Rough figures, taken from calculations and perturbed at random

zinc-blende aluminum arsenide, W_i diffusion, neutral charge state by approximate DFT-HSE06 (remark: At the highest saddle the closed shell isn't the lowest electronic state; If the spin changes on the way, to 2 unpaired electrons, the barrier in r2SCAN could be as low as 2.65 eV) => three-dimensional migration energy 3.04 eV
wurtzite AlN [P63mc], Si on Al's site next to a vacancy of N by approximate DFT-HSE06 (remark: Si_Al–v_N(+4) may not be converged) => (4+/2+) transition level below the conduction band 5.42 eV
corundum (alumina), Si_Al–Si_Al center by approximate DFT-HSE06 => binding energy for Fermi energy at the valence band edge (isolated defects minus complex) -0.81 eV
bixbyite In2O3 [Ia-3], C on O's site next to Ti on In's site by approximate DFT-HSE06 => (2+/+) double donor level above the valence band 2.28 eV
diamond cubic silicon [Fd-3m], Zn_Si–Sn_Si center by approximate DFT-HSE06 => (-/2-) double acceptor level above the valence band 1.31 eV
beta-silicon nitride, Si_N–Hf_Si center by approximate DFT-HSE06 => (+/0) donor level above the valence band 3.31 eV
ordered Hf0.5Zr0.5O2 [Pc], Vac_O–Al_Zr center, atomically ordered alloy by approximate DFT-HSE06 => binding energy for Al_Zr⁻ + Vac_O⁺ ⇌ (Al_Zr-Vac_O)⁰ (isolated defects minus complex) 0.58 eV
cubic yttrium oxide [Ia-3], O_i–O_i center by approximate DFT-HSE06 => binding energy for Fermi energy at mid-gap (isolated defects minus complex) -1.25 eV
zincite (zinc oxide), Vac_O–Li_Zn center by approximate DFT-HSE06 (remark: a level of Li_Zn(0) may be missing; Li_Zn probably holds its hole too weakly here) => binding energy for Fermi energy at the valence band edge (isolated defects minus complex) 1.34 eV
anatase (titanium dioxide), N_O–Mg_Ti center by approximate DFT-HSE06 => binding energy for Mg_Ti²⁻ + N_O²⁺ ⇌ (Mg_Ti-N_O)⁰ (isolated defects minus complex) 0.72 eV
hexagonal boron nitride, nitrogen-vacancy-assisted migration of nitrogen-site arsenic, 1+ charge state by approximate DFT-HSE06 => migration barrier in the (0 0 1) plane 5.7 eV
ZrSiO4 [I41/amd], P on Si's site next to interstitial H by approximate DFT-HSE06 => binding energy for P_Si⁻ + H_i⁻ ⇌ (P_Si-H_i)²⁻ (isolated defects minus complex) -0.15 eV
molybdenite (molybdenum disulfide) [P6_3/mmc], H_i–Ti_Mo center by approximate DFT-HSE06 => (0/-) acceptor level above the valence band 0.27 eV
cubic boron arsenide [F-43m], H_i–Be_B center by approximate DFT-HSE06 => binding energy for Be_B⁻ + H_i⁻ ⇌ (Be_B-H_i)²⁻ (isolated defects minus complex) -0.22 eV
wurtzite gallium nitride [P6_3mc], P_N–Be_Ga center by approximate DFT-HSE06 (remark: Be_Ga–P_N can rearrange into a lower defect) => (+/0) donor level above the valence band 1.04 eV
monoclinic zirconia, Vac_O–Ti_Zr center by approximate DFT-HSE06 => (2+/+) double donor level above the valence band 2.96 eV
zinc-blende InP [F-43m], C on P's site next to Zn on In's site by approximate DFT-HSE06 (remark: C_P–Zn_In(+3) has rearranged away from the named sites; C_P–Zn_In(+2) can rearrange into a lower defect; the host may rearrange around C_P–Zn_In(+2); at or just beyond a band edge in HSE06) => (3+/2+) triple donor level above the valence band -0.32 eV
zinc-blende gallium phosphide, H_i–N_P center by approximate DFT-HSE06 => binding energy for neutral defects (isolated defects minus complex) 1.4 eV
hexagonal lanthanum oxide [P-3m1], Y_La–N_O center by approximate DFT-HSE06 (remark: the host may rearrange around N_O–Y_La(+4); N_O(+4) may not be converged) => binding energy for N_O⁴⁺ + Y_La⁰ ⇌ (N_O-Y_La)⁴⁺ (isolated defects minus complex) 0.43 eV
rhombohedral perovskite lanthanum aluminate, Vac_La by approximate DFT-HSE06 => (2-/3-) triple acceptor level above the valence band 0.34 eV
4H-SiC [P63mc], As on Si's site next to a vacancy of C by approximate DFT-HSE06 => binding energy for As_Si⁺ + Vac_C⁺ ⇌ (As_Si-Vac_C)²⁺ (isolated defects minus complex) 0.98 eV
m-hafnium oxide, W_Hf–La_Hf center by approximate DFT-HSE06 => binding energy for La_Hf⁻ + W_Hf⁻ ⇌ (La_Hf-W_Hf)²⁻ (isolated defects minus complex) -0.28 eV
SiGe [F-43m], Mg migration by the interstitial mechanism, ordered zinc-blende, charge +2 by approximate DFT-r2SCAN => three-dimensional migration energy 0.77 eV
beta-gallium oxide [C2/m], S_O–F_O center by approximate DFT-HSE06 => (3+/+) transition level above the valence band 1.35 eV